Wherever a method is named below, the value is a machine-learned estimate of what it would give, not a calculation or measurement. Some random noise has been added.

Turning to Cr$_\text{i}$-Be$_\text{Si}$ in zinc-blende SiGe (chemically ordered alloy), the ML-predicted HSE binding energy (positive if they attract) (between neutral defects) amounts to 2.11 eV.
Note on Zn(0001) deposited over 9.7e14 atoms/cm² of C on B-terminated W2B(001) (CuAl2 type) (remark: this method has passed no lab check, and failed one on pairs that react): relaxed film-substrate work of separation with ML-predicted r2SCAN+rVV10 is 1.5 J m-2.
Going by ML-predicted r²SCAN, the segregation energy per dopant atom for an interface between NiZn (relaxed from COD 1538139) and Si(100) containing a single H interstitial (remark: an idealized interface) should be about -1.0 eV.
According to ML-predicted r²SCAN, the work of separation after relaxation for Pt(001) in contact with WO3(010) (monoclinic tungsten trioxide type) across an interface containing a sheet density of 7.2e14 Cl atoms per cm² (remark: not checked against measurements) equals 0.1 J m-2.
For an Ag interstitial defect next to a Pd substitutional on Ge in zinc-blende SiGe (F-43m, cubic, chemically ordered alloy), the E_bind for neutral defects (positive means attraction) at the ML-predicted HSE level of theory is 2.0 eV.
Using ML-predicted HSE, we find that the overall binding energy for a vacant site bordered by two Zn and one P in substitutional positions in diamond-cubic Ge (remark: all defects neutral) is 3.2 eV.
For substitutional B at the a-HfO1.22N0.52/SiGe(100) interface (remark: an idealized interface; a learned potential made the glass), ML-predicted r²SCAN gives the solute segregation energy (energy with the dopant at its preferred interface site less that with it in the semiconductor) as -0.3 eV.
